Estimates, from a fitted model

For each compound: ML-estimated bandgap [electron volts]; ML-estimated mean atomic volume [Å^3]; ML-estimated room-temperature thermal conductivity [W/(m K)]
RbSr2(PO3)5 = 7.73 14.2 1.36
MgSi0.99Ge0.01P2 = 2.24 21 16.9
Hg3AsC0.02Se3.98Br = 2.14 27 0.352
Sc3CuI5O9 = 2.04 18.9 2.23
Zr4GaSe8 = 0.62 24 1.16
MgIn2Se2.8Te1.2 (I-4, No. 82) = 1.98 30 1.36
BaGeSb5 = 0.49 32 1.03
Bi2Se2.1S0.9 = 0.40 28 1.01